# Learned estimates of DFT results for possibly hypothetical materials

compound  space group  method  heat of formation [eV atom⁻¹]
Mg4CoTl10S20  I41/a  ML-HSE06  -0.49
Rh6Ni2Fe3CrMn  P-1, #2  ML-r2SCAN  -0.16
intermetallic Mn3In7  P63mc, #186  ML-r2SCAN  0.00
Ca16Zn6Sb6Ru7Au4  Ima2, #46  ML-revTPSS  -0.55
Mg3ZrO5  R-3m  ML-r2SCAN+rVV10  -3.11
CaIn2Te4  C2/c  ML-HSEsol  -0.81
intermetallic Y6Ni2Zn  Immm, #71  ML-r2SCAN  -0.26
Ba2(SO4)2·H2O  P21/m, #11  ML-r2SCAN  -2.13